Estimates, from a fitted model

Table. ML-estimated enthalpy of formation from the elements [eV/atom].
Sn3MoO6: -1.70
Cs3K2Ho2HfBr15: -2.07
CrAs2: -0.22
Se0.97Ge0.03: 0.01
K2Be3Cd2F12: -3.12
La2Sr4O7: -3.31
Si2H12N5O12F5: -1.03
Ga2Nb: -0.32
LaRe2Fe10: 0.00
InPt: -0.55
CeAs2: -1.14
KBF3.8Br0.2: -3.16
HfMn2ReRh: -0.36
rhombohedral CaGeN2 (R-3m, #166): -0.80
ScCu3F3: -2.05
NdV: 0.08
Ag8SnTe6: -0.17
GeAu: -0.01
Sr2YCu3O7: -2.16
NaPPdO4: -2.01
As2I: -0.06
LaBi6BrO10: -1.63
AlW3: -0.09
Zn2SiTe2Se2: -0.57